Predictions of a model fitted to DFT for real and hypothetical materials

Q: What does ML-r2SCAN+rVV10 with HSE06 band edges give for the Mo (111)/1L GeS junction (remark: this method failed a lab check)?
A: The φ_Bn is 1.1 eV.

Task: estimate the ML-r2SCAN meta-GGA result for the TaPt/amorphous Al2O3 interface (remark: a learned potential made the glass; this method failed a lab check).
Answer: effective workfunction Φ_eff 4.4 eV